{"compound": "hexagonal Y3ScGe4Pd4Pt5", "space_group": "P-62m, No. 189", "method": "ML-r2SCAN", "interconnect figure of merit ρλ [×10⁻¹⁶ Ω m²]": 20.8}
{"compound": "tetragonal V2CrMo3", "space_group": "P4/mmm, No. 123", "method": "ML-r2SCAN", "daylight transmission at 10 nm thickness [%]": 14.1}
{"compound": "tetragonal Gd3SiAg3Pt8", "space_group": "I4/mmm, No. 139", "method": "ML-r2SCAN", "largest atomic magnetic moment [μ_B]": 7.1}
{"compound": "monoclinic NaTmZnWO6", "space_group": "P21, No. 4", "method": "ML-r2SCAN+U", "second-order elastic constant C33 [GPa]": 222}